crystal; space group; functional; energy of the lowest-lying plasmon [eV]
Ag9Cu2Ga; P4/mmm, no. 123; ML-r2SCAN; 8
MnPrSn; Pnma, no. 62; ML-r2SCAN; 13
CoCuGaSb15Ti33; P4/mmm, no. 123; ML-r2SCAN; 18
Ag3Sn5; Cmmm; ML-r2SCAN; 12